According to ML-DFT (r2SCAN), the (221) surface of cubic YZr₃O in Pm3̄m has a work function of 3.40 eV.
At the ML-r2SCAN+rVV10 on a learned potential's paths level, interstitial sulfur (Sᵢ) diffusion in orthorhombic Ag₂SnTeS₂ in Cmc2₁ (path: the easiest) shows a migration barrier of 0.37 eV.
According to an ML model of a dielectric-dependent hybrid + SOC, a β-In₀.₂₅Ga₁.₇₅O₃/β-AlIn₀.₂₅Ga₀.₇₅O₃ heterostructure on β-Al₀.₇₅Ga₁.₂₅O₃(2̄01) (remark: this method failed a lab check) has a hole barrier from the first layer into the second of 0.21 eV.
At the ML-DFT (r2SCAN) level, hexagonal NiTi₂V₂N₃ in P6₃/mmc shows a formation energy of -1.30 eV per atom.